Learned estimates of DFT results for possibly hypothetical materials.

ML-r2SCAN+rVV10 predicts that amorphous As50Te39Se11 (remark: a learned potential made the glass) has a density (d) of 5.2 g/cm³.
ML-r2SCAN meta-GGA predicts that melt-quenched amorphous FeNbB (atomic ratio Fe:Nb:B = 79:10:11) (remark: a learned potential made the glass) has a density (d) of 7.7 g/cm³.
ML-r2SCAN+rVV10 predicts that glassy In–Al–Sn–Hf–O (23.7 at.% In, 5.7 at.% Al, 5 at.% Sn, 3.8 at.% Hf and 61.8 at.% O) (remark: a learned potential made the glass) has a density (d) of 6.7 g/cm³.
ML-r2SCAN+rVV10 gives glassy Si–Zr–O (22 at.% Si, 11.3 at.% Zr and 66.7 at.% O) (remark: a learned potential made the glass) a density (d) of 3.2 g/cm³.
ML-r2SCAN+rVV10 predicts that glassy Ge–Zn–O (20.9 at.% Ge, 18.6 at.% Zn and 60.5 at.% O) (remark: a learned potential made the glass) has a density (d) of 4.8 g/cm³.
ML-r2SCAN+rVV10 gives glassy Si–Zr–B–In–O (15.6 at.% Si, 11.1 at.% Zr, 4.9 at.% B, 3.1 at.% In and 65.3 at.% O) (remark: a learned potential made the glass) a density (d) of 3.6 g/cm³.
ML-r2SCAN meta-GGA gives melt-quenched amorphous FeCuY (atomic ratio Fe:Cu:Y = 48:35:17) (remark: a learned potential made the glass) a density (d) of 7.0 g/cm³.
ML-r2SCAN+rVV10 gives glassy AlGaSe (atomic ratio Al:Ga:Se = 35:21:44) (remark: a learned potential made the glass) a density (d) of 4.0 g/cm³.
ML-r2SCAN meta-GGA predicts that amorphous Ni58B21Al10Ta11 (remark: a learned potential made the glass) has a density (d) of 9.2 g/cm³.
ML-r2SCAN+rVV10 gives glassy Al–Ba–Mg–O–N (17.1 at.% Al, 17.1 at.% Ba, 16.1 at.% Mg, 31.9 at.% O and 17.9 at.% N) (remark: a learned potential made the glass) a density (d) of 4.2 g/cm³.
ML-r2SCAN+rVV10 predicts that glassy SiTeS (atomic ratio Si:Te:S = 42:28:30) (remark: a learned potential made the glass) has a density (d) of 3.1 g/cm³.
ML-r2SCAN meta-GGA gives melt-quenched amorphous NiWMo (atomic ratio Ni:W:Mo = 76:13:11) (remark: a learned potential made the glass) a density (d) of 11.1 g/cm³.
ML-r2SCAN+rVV10 gives glassy Bi–Nb–Ti–Al–O (23.66 at.% Bi, 8.96 at.% Nb, 2.87 at.% Ti, 0.36 at.% Al and 64.16 at.% O) (remark: a learned potential made the glass) a density (d) of 7.3 g/cm³.
ML-r2SCAN+rVV10 predicts that amorphous Ge72Ca28 oxide (remark: a learned potential made the glass) has a density (d) of 4.0 g/cm³.
ML-r2SCAN meta-GGA predicts that melt-quenched amorphous NiFeW (atomic ratio Ni:Fe:W = 49:45:6) (remark: a learned potential made the glass) has a density (d) of 9.3 g/cm³.
ML-r2SCAN+rVV10 predicts that glassy Sc–Hf–O–N (22.7 at.% Sc, 17.9 at.% Hf, 38.6 at.% O and 20.8 at.% N) (remark: a learned potential made the glass) has a density (d) of 6.8 g/cm³.
ML-r2SCAN+rVV10 predicts that glassy Sn–Zn–Ge–O (25.1 at.% Sn, 7.5 at.% Zn, 3.2 at.% Ge and 64.2 at.% O) (remark: a learned potential made the glass) has a density (d) of 6.3 g/cm³.
ML-r2SCAN meta-GGA predicts that glassy LaSiP (atomic ratio La:Si:P = 11:38:51) (remark: a learned potential made the glass) has a density (d) of 3.8 g/cm³.
ML-r2SCAN+rVV10 predicts that amorphous In45Zn31Sn24 oxide (remark: a learned potential made the glass) has a density (d) of 6.5 g/cm³.
ML-r2SCAN+rVV10 predicts that glassy GeSeS (atomic ratio Ge:Se:S = 64:22:14) (remark: a learned potential made the glass) has a density (d) of 4.6 g/cm³.
ML-r2SCAN+rVV10 gives glassy Zn–La–Nb–O (17.6 at.% Zn, 13.6 at.% La, 8.8 at.% Nb and 60 at.% O) (remark: a learned potential made the glass) a density (d) of 5.8 g/cm³.
ML-r2SCAN+rVV10 gives glassy Si–Ti–P–Zr–O (16.94 at.% Si, 10.1 at.% Ti, 4.56 at.% P, 0.98 at.% Zr and 67.43 at.% O) (remark: a learned potential made the glass) a density (d) of 2.7 g/cm³.
ML-r2SCAN+rVV10 gives amorphous Hf37Ba36Zr27 oxynitride with 30% N (remark: a learned potential made the glass) a density (d) of 6.7 g/cm³.
ML-r2SCAN+rVV10 predicts that glassy SnGeTe (atomic ratio Sn:Ge:Te = 39:37:24) (remark: a learned potential made the glass) has a density (d) of 5.8 g/cm³.
ML-r2SCAN+rVV10 predicts that amorphous Sc41Ta38Al21 oxide (remark: a learned potential made the glass) has a density (d) of 5.8 g/cm³.
ML-r2SCAN+rVV10 predicts that glassy Al–La–Si–Y–O (17.9 at.% Al, 11.7 at.% La, 5.1 at.% Si, 4.3 at.% Y and 61 at.% O) (remark: a learned potential made the glass) has a density (d) of 4.4 g/cm³.
ML-r2SCAN+rVV10 predicts that amorphous Si91Te9 oxide (remark: a learned potential made the glass) has a density (d) of 2.5 g/cm³.
ML-r2SCAN+rVV10 gives glassy SbTeSe (atomic ratio Sb:Te:Se = 7:82:11) (remark: a learned potential made the glass) a density (d) of 5.7 g/cm³.
ML-r2SCAN+rVV10 gives glassy SiTeS (atomic ratio Si:Te:S = 9:63:28) (remark: a learned potential made the glass) a density (d) of 4.6 g/cm³.
ML-r2SCAN+rVV10 predicts that glassy Si–La–Ba–Al–O–N (11.6 at.% Si, 11.6 at.% La, 10.7 at.% Ba, 10.7 at.% Al, 30.4 at.% O and 24.8 at.% N) (remark: a learned potential made the glass) has a density (d) of 4.8 g/cm³.
ML-r2SCAN+rVV10 gives glassy Al–Ta–Nb–O (15.1 at.% Al, 11.2 at.% Ta, 6.6 at.% Nb and 67.1 at.% O) (remark: a learned potential made the glass) a density (d) of 5.3 g/cm³.
ML-r2SCAN+rVV10 gives glassy InTeS (atomic ratio In:Te:S = 10:81:9) (remark: a learned potential made the glass) a density (d) of 5.6 g/cm³.